# Values estimated by a neural network for materials that may not exist (not calculations)

## Co2 Mn1 N3 (space group I-4m2)
ML-DFT (r2SCAN) results
formation energy: -0.1 eV per atom

## W48Ga19Te33 glass
ML-r2SCAN with HSE06's shift results
remark: a learned potential made the glass; this method failed a lab check
estimated Tauc gap: 1.7 eV

## Br6 Hg1 Tl4 (space group P4/mnc)
ML-r2SCAN+rVV10 results
bulk modulus: 23 GPa

## BiZr4Se8 (space group R-3m)
ML-DFT (r2SCAN) results
bulk modulus: 39 GPa

## Ag1 As1 Sr1 (space group Pnma)
ML-DFT (r2SCAN) results
shear modulus: 33 GPa

## Ti2Te2O7F2 bilayer
ML-r2SCAN+rVV10 results
remark: this method failed a lab check
work of separation: 0.55 J/m²

## Ce2 K1 O6 Ta1 (space group C2/m)
ML-r2SCAN+U results
estimated band gap: 1.5 eV

## Mg2PtAl6Cu4 (space group R-3m)
ML-DFT (r2SCAN) results
estimated band gap: 0.0 eV

## Ca5NiO6 (space group C2)
ML-r2SCAN+rVV10 results
bulk modulus: 129 GPa

## cubic AlAs(100)/orthorhombic BaZnF4(010) interface
ML-r2SCAN+rVV10 with HSE06 band edges results
valence offset (film less substrate): 5.5 eV

## N2 Si1 Zn1 (space group Pna2_1), Cu at the Zn position
ML-hybrid DFT (HSE06) results
remark: further charges may be stable
transition level above valence band (+1/0): 0.3 eV

## Fe1 Se1 (space group P4/nmm)
ML-r2SCAN+rVV10 results
remark: without LO-TO splitting
highest zone-center phonon frequency: 273 cm⁻¹